Surrogate-model predictions.

* cubic Ru3MnSi4 [Im-3m]: ML-DFT-r2SCAN lowest plasmon energy ħω_pl 23 eV
* tetragonal Cu2GdLaO2S2 [P4mm]: ML-DFT-r2SCAN reflectivity below the band gap 0.20